* Rh3Pd3Zr4Sr5O28 in P312, No. 149: ML-r2SCAN shifted to the HSE06 gap ordinary refractive index at 589 nm 2.44
* radium diiodide (RaI2) in P-3m1, No. 164: ML-r2SCAN shifted to the HSE06 gap+SOC ordinary refractive index at 589 nm 1.94
* ordered Sr0.4Ca0.6F2 in R-3m, No. 166: ML-r2SCAN shifted to the HSE06 gap ordinary refractive index at 589 nm 1.48
* Ce3LaRb4Se8 in R-3m, No. 166: ML-r2SCAN+rVV10 shifted to the HSE06 gap ordinary refractive index at 589 nm 2.15
* KNiAsO4 in P42/mnm: ML-r2SCAN+rVV10 shifted to the HSE06 gap ordinary refractive index at 589 nm 1.75
* Cs4BeSb2 in R-3m: ML-r2SCAN+rVV10 shifted to the HSE06 gap ordinary refractive index at 589 nm 2.67
* Ag3HSe2 in R-3m, No. 166: ML-r2SCAN shifted to the HSE06 gap ordinary refractive index at 589 nm 3.08
* W2MoZnMg2O12 in I4_1md, No. 109: ML-r2SCAN+U shifted to the HSE06 gap ordinary refractive index at 589 nm 2.34